Output of a DFT surrogate for known or invented materials (not simulated directly).

crystal & theory & remark & density [g/cm³] \\
\hline
amorphous silicon magnesium boron oxynitride (Si$_{0.83}$Mg$_{0.14}$B$_{0.03}$O$_{0.519}$N$_{0.884}$) & ML-r2SCAN+rVV10 & a learned potential made the glass & 2.8 \\
a-Al$_{0.37}$Hf$_{0.34}$Lu$_{0.29}$O$_x$ & ML-r2SCAN+rVV10 & a learned potential made the glass & 7.5 \\
amorphous Zn72S28 oxide & ML-r2SCAN+rVV10 & a learned potential made the glass & 4.5 \\
a-As$_{0.56}$Sr$_{0.44}$ & ML-r2SCAN+rVV10 & a learned potential made the glass & 4.5 \\
amorphous In3Se97 & ML-r2SCAN+rVV10 & a learned potential made the glass & 4.3 \\
a-Zr$_{0.55}$Ti$_{0.25}$Bi$_{0.2}$O$_x$ & ML-r2SCAN+rVV10 & a learned potential made the glass & 5.9 \\
a-B$_{0.68}$Zr$_{0.32}$ & ML-r2SCAN meta-GGA & a learned potential made the glass & 5.8 \\
a-HfTeO$_x$ (Hf:Te = 63:37) & ML-r2SCAN+rVV10 & a learned potential made the glass & 7.6 \\
a-Ge$_{0.45}$Se$_{0.26}$As$_{0.16}$Sb$_{0.13}$ & ML-r2SCAN+rVV10 & a learned potential made the glass & 5.1 \\
a-Ge$_{0.54}$Te$_{0.35}$Se$_{0.11}$ & ML-r2SCAN+rVV10 & a learned potential made the glass & 5.4 \\
amorphous Zn40Te28Se32 & ML-r2SCAN+rVV10 & a learned potential made the glass & 5.1 \\
a-Al$_{0.4}$S$_{0.39}$Ti$_{0.21}$ & ML-r2SCAN+rVV10 & a learned potential made the glass & 3.0 \\